Estimates, from a fitted model

# ML-estimated average atomic volume [Å^3]; ML-estimated α_L [10⁻⁶/K]; ML-estimated enthalpy of formation [eV per atom]
PtK2C4O4: 17.7, 25.6, -1.04
MnMgB2O6: 8.8, 7.3, -2.54
Ag2LiK2P3O10: 14.3, 20.0, -2.19
Fe5Te4Br2O12 (C2/c): 15.8, 13.3, -1.27
Cu9Mg3Dy2As7: 16.6, 16.5, -0.53
RbEr2Ag3Se5: 25, 15.6, -1.23
SnH9C2I3O6: 15.2, 27.8, -0.81
Cs4Ga2S5: 33, 23.9, -1.34
NiCs3F6: 21, 26.1, -2.63
Fe2F5: 12.7, 16.4, -2.50
CuTi6Cs5Te27: 35, 23.5, -0.67
GaTiS6: 20, 15.2, -0.94
InZr2Cs4I15: 44, 34.6, -1.32
KLiGe2O5: 13.8, 13.9, -2.12
RbYW2O8: 13.5, 10.2, -2.71
AlCdCaSi2O9: 12.9, 5.5, -2.88
TlTaTe3: 30, 16.1, -0.39
Ag4Au2Li3: 16.2, 23.4, -0.26
Ta4SiAl3: 16.0, 8.2, -0.45
RuH2C2O6 (C2/c): 10.7, 19.7, -1.18
Gd3.86Sc0.14S6: 22, 12.8, -2.32
Bi2.85Ga0.15Se4 (R-3m, rhombohedral): 28, 15.9, -0.32
Na0.3K0.7CoF3: 13.3, 17.7, -2.64
CuAs2H8CN2O5: 10.0, 20.3, -0.71
ErTlPd0.75S0.25: 22, 15.5, -0.79
Sn2Ru4Ni: 15.0, 10.6, -0.11
C4H6DyBrO6: 11.4, 22.0, -1.19
Zn0.75Cd0.25Te: 29, 7.9, -0.56
Pr3Sb8Os3Pd: 23, 11.1, -0.60
Tb3IrO7: 12.9, 7.9, -2.94
KAs3PbS6: 25, 22.3, -0.44
Ru4Zn4Er8Ba13O37: 14.6, 10.3, -2.92